Compound  Space group  System  Functional  Remark  ΔEf(q = +1) with the Fermi energy at the VBM [eV]
BaTi4O9  Pmmn  interstitial H, in the growth that favours it most  ML-r²SCAN with HSE06 band edges  further charges may be stable  -2.3
Ca4LaO(BO3)3  Cm  Li on Ca's site, in the growth that favours it most  ML-r²SCAN with HSE06 band edges  further charges may be stable  1.6
Be3In2P2N2  C2/c  P on In's site, in the growth that favours it most  ML-r²SCAN+rVV10 with HSE06 band edges  further charges may be stable  1.4
monoclinic Cu2TiSe3  C2/m  Ni substitutional on Cu (NiCu), at the chemical potential limit most favorable to the defect  ML-r²SCAN with HSE06 band edges  further charges may be stable  0.1
monoclinic RuNS  P2_1/c  F substitutional on S (FS), at the chemical potential limit most favorable to the defect  ML-r²SCAN with HSE06 band edges  further charges may be stable  1.6
orthorhombic Cd2BeSe2S  Cmc2_1  Se vacancy defect (VSe), at the chemical potential limit most favorable to the defect  ML-r²SCAN+rVV10 with HSE06 band edges  further charges may be stable  0.7
trigonal SiC  P3m1  interstitial H (H_i), at the chemical potential limit most favorable to the defect  ML-r²SCAN with HSE06 band edges  further charges may be stable  1.2
tetragonal Ca2ZnN2  I4/mmm  Ba substitutional on Ca (BaCa), at the chemical potential limit most favorable to the defect  ML-r²SCAN with HSE06 band edges  further charges may be stable  1.2
SrZn2(AsO4)2  P21/c  N on O's site, in the growth that favours it most  ML-r²SCAN with HSE06 band edges  further charges may be stable  2.4
orthorhombic CdZnSe2  Pmn2_1  F substitutional on Se (FSe), at the chemical potential limit most favorable to the defect  ML-r²SCAN+rVV10 with HSE06 band edges  further charges may be stable  0.0
trigonal MgZn4O5  P3m1  N substitutional on O (NO), at the chemical potential limit most favorable to the defect  ML-r²SCAN with HSE06 band edges  further charges may be stable  2.0
LiCuO  I4/mmm  Mg on Cu's site, in the growth that favours it most  ML-r²SCAN with HSE06 band edges  further charges may be stable  1.6
orthorhombic SrCaCdP2  Cmc2_1  interstitial C (C_i), at the chemical potential limit most favorable to the defect  ML-r²SCAN+rVV10 with HSE06 band edges  further charges may be stable  3.3
tetragonal GdSbO4  I4_1/amd  interstitial Sb (Sb_i), at the chemical potential limit most favorable to the defect  ML-r²SCAN with HSE06 band edges  further charges may be stable  1.0
monoclinic Na2MgSnSe3S  Cm  Bi substitutional on S (BiS), at the chemical potential limit most favorable to the defect  ML-r²SCAN with HSE06 band edges  further charges may be stable  0.9
Zn3InGaO6  R3m  Mg on In's site, in the growth that favours it most  ML-r²SCAN with HSE06 band edges  further charges may be stable  1.8